compound, space group, system, method, remark, result
Co2Mn4O11, #2, "V_O migration, ion charge: -2, path: the easiest", ML-r2SCAN on a learned potential's paths, -, migration energy 1.4 eV
Sn2Al2O5 (010) surface, #46, -, ML-DFT (r2SCAN), -, valence band maximum below the vacuum level 5.5 eV
"SiGe (90.625% Ge)/SiGe (25% Ge) interface, pseudomorphic on Si0.375Ge0.625(001)", -, -, ML-HSE06 + spin-orbit coupling, this method failed a lab check, ΔEc (Si0.75Ge0.25 relative to Si0.09375Ge0.90625) -0.5 eV
Sc2CrAlC, P4/mmm, (111) surface, ML-DFT (r2SCAN), -, WF 4.0 eV